These calculated values have been blurred a little, so none is exact

- wurtzite gallium nitride, Cd_{Ga}–Zn_{Ga} complex: approximate HSE06 (0/−) CTL above the VBM 0.33 eV
- bixbyite indium(III) oxide (space group Ia-3), Ti_{In}–O_{i} complex: approximate HSE06 (+/−) CTL above the VBM 2.63 eV
- alpha-Al2O3 (space group R-3c), Be on Al's site: approximate HSE06 (+/0) CTL above the VBM 1.15 eV
- InGaZnO4 (space group P2/m), Li on Zn's site next to N on O's site, an ordered alloy: approximate HSE06 (−/2−) CTL above the VBM 1.96 eV
- 4H-silicon carbide (space group P6_3mc), Ga_{Si}–O_{i} complex: approximate HSE06 (−/3−) CTL above the VBM 2.59 eV
- zinc-blende gallium arsenide, Mg_{Ga}–Si_{As} complex: approximate HSE06 (−/2−) CTL above the VBM 0.86 eV